Values estimated by a neural network (not simulated directly)

Calculations on amorphous Ge<sub>0.43</sub>Hf<sub>0.34</sub>Ti<sub>0.17</sub>Te<sub>0.06</sub>O<sub>x</sub> with ML-r²SCAN+rVV10 (remark: a learned potential made the glass) yield a mass per unit volume of 5.85 g/cm³. With ML-HSE06, we obtain for PbSbTeSeI (R-3m) an estimated band-gap energy of 0.93 eV. Calculations on CsZnBrCl<sub>2</sub> (P4/mbm) with ML-r²SCAN yield a high-frequency dielectric constant ε<sub>∞</sub> (r2SCAN) of 3.09. Calculations on the (3 0 -1) surface plane of Fe<sub>14</sub>B<sub>7</sub>Ru<sub>3</sub>O<sub>18</sub> (C2/m) with ML-r²SCAN yield a workfunction of 4.27 eV. With ML-r²SCAN+rVV10, we obtain for TaVO<sub>4</sub>F<sub>2</sub> (P3<sub>2</sub>21) an estimated band-gap energy of 2.83 eV. Calculations on Pt<sub>5</sub>Ge (P4/mmm) with ML-r²SCAN yield a plasma energy of 5.16 eV. Calculations on B<sub>3</sub>NbO<sub>7</sub> (P2<sub>1</sub>) with ML-HSE06 yield an optical dielectric constant of 3.27. With ML-r²SCAN, we obtain for CoNi<sub>2</sub>Ga<sub>7</sub> (I4/mmm) a G of 54 GPa. Calculations on Tl<sub>3</sub>Y on amorphous Al<sub>2</sub>O<sub>3</sub> with ML-r²SCAN (remark: a learned potential made the glass; this method failed a lab check) yield a Φ<sub>m</sub>,eff of 3.60 eV. Calculations on TiSi5Ga4 (P4/mmm) with ML-r²SCAN yield an estimated band-gap energy of 0.00 eV. With ML-r²SCAN with HSE06 band edges, we obtain for Ni at the Mg position in Ag<sub>2</sub>MgGeS<sub>4</sub> (I-4) (at the defect's most favorable μ limit) (remark: further charges may be stable) a formation energy (E<sub>F</sub> = E<sub>g</sub>/2) of 0.28 eV. Calculations on the (11-20) surface plane of U<sub>3</sub>V<sub>2</sub>C<sub>2</sub>N<sub>5</sub> (P-3m1) with ML-r²SCAN yield a surface energy of 1.78 J m⁻².